Estimates, from a fitted model

We study LuNO4, whose ML-estimated C13 is 58 gigapascals.